At the ML-HSE06 level, rhombohedral RhTbBa3O6 (R-3c) shows a reflectivity below the band gap of 0.124. According to ML-r2SCAN and r2SCAN+rVV10, W3O2S4 (P-6m2) has a reflectivity below the band gap of 0.253.